ML-r2SCAN with hybrid band edges predicts that the Al0.5Ga0.5O0.91N0.39–4H-SiC interface (remark: a learned potential made the glass; this method failed a lab check) has an electron barrier from the semiconductor into the insulator of -0.4 eV.
ML-r2SCAN with hybrid band edges gives the N0.9Lu0.1O2.4–1L WS2 interface (remark: a learned potential made the glass; this method failed a lab check) an electron barrier from the semiconductor into the insulator of 1.2 eV.
ML-r2SCAN with hybrid band edges predicts that amorphous Ca2Ga2O5 on monolayer MoTe2 (remark: a learned potential made the glass; this method failed a lab check) has an electron barrier from the semiconductor into the insulator of 1.7 eV.
ML-r2SCAN with hybrid band edges predicts that amorphous Hf0.6Al0.4O1.8 on monolayer MoSe2 (remark: a learned potential made the glass; this method failed a lab check) has an electron barrier from the semiconductor into the insulator of 2.0 eV.
ML-r2SCAN with hybrid band edges predicts that the Al0.6Ta0.4O1.9–1L MoS2 interface (remark: a learned potential made the glass; this method failed a lab check) has an electron barrier from the semiconductor into the insulator of 1.7 eV.
ML-r2SCAN with hybrid band edges gives the MgO0.86N0.1–1L MoS2 interface (remark: a learned potential made the glass; this method failed a lab check) an electron barrier from the semiconductor into the insulator of 2.4 eV.
ML-r2SCAN with hybrid band edges predicts that the GaScO3–Si3Ge interface (remark: a learned potential made the glass; this method failed a lab check) has an electron barrier from the semiconductor into the insulator of 1.0 eV.
ML-r2SCAN with hybrid band edges gives the Ga0.7Pr0.3O1.5–GaN interface (remark: a learned potential made the glass; this method failed a lab check; 4f levels left out) an electron barrier from the semiconductor into the insulator of 0.9 eV.
ML-r2SCAN with hybrid band edges gives the Lu2O3–Si interface (remark: a learned potential made the glass; this method failed a lab check) an electron barrier from the semiconductor into the insulator of 1.6 eV.
ML-r2SCAN with hybrid band edges gives the Pr0.7Al0.3O1.5–GaN interface (remark: a learned potential made the glass; this method failed a lab check; 4f levels left out) an electron barrier from the semiconductor into the insulator of 1.8 eV.
ML-r2SCAN with hybrid band edges predicts that amorphous Lu0.7Si0.3O1.65 on 4H-SiC (remark: a learned potential made the glass; this method failed a lab check) has an electron barrier from the semiconductor into the insulator of 1.0 eV.
ML-r2SCAN with hybrid band edges gives amorphous Al0.6N0.4O1.5 on Ge7Sn (remark: a learned potential made the glass; this method failed a lab check) an electron barrier from the semiconductor into the insulator of 2.9 eV.